Estimated by a model fitted to DFT

An interstitial Na atom immediately neighbouring Ti on the Si sublattice in silicon was studied in estimated HSE06, where its binding energy evaluated at mid-gap equals 0.18 eV.
Cl on C's site next to Ti on C's site in 4H-SiC was studied in surrogate HSE06, where its binding energy for Cl_C(+3) + Ti_C(0) → Cl_C–Ti_C(+3) equals 0.42 eV.
Within ML-estimated HSE06, a nearest-neighbor pair of Be substituting for Hf and an Al_Hf substitution in monoclinic HfO2 (P21/c) is found to have a defect-pair binding energy for Al_Hf(-1) + Be_Hf(-2) → Al_Hf–Be_Hf(-3) of -0.03 eV.